Surrogate-model predictions

MoSi2 (101) (I4/mmm)/GdGaO3 (100) (Pnma) junction by surrogate r2SCAN+rVV10 (remark: this method failed a lab check: work of separation) → ideal work of separation (W_sep) 1.46 J m⁻²